Estimates, from a fitted model

# ML-estimated energy gap [eV]; ML-estimated melting point [kelvins]
VTlS2 = 0.72, 1274
Ba3AlSb3 = 0.82, 1413
AgLuBr2O = 3.41, 1106
monoclinic TeH12O4Se2Cl4 (space group P21/c) = 3.20, 408
Ho2RbGeS7 = 2.72, 1314
CsIn5S8 = 2.23, 1281
BaZnW2O6 = 1.00, 1712
La1.1Bi0.9S3 = 1.03, 1459
Ag2BeSnTe4 = 0.91, 977
Y4S3O4 = 2.79, 1868
Ba2InNb6SbO21 = 3.29, 1618
Nd2Se0.7O2.3 = 3.52, 2298
ZnNd2O4 = 4.10, 1919
CoBr2O6 = 3.73, 583
Tl0.99In0.01Cl3 = 3.25, 439
CsCo2BO3S2 = 2.39, 1187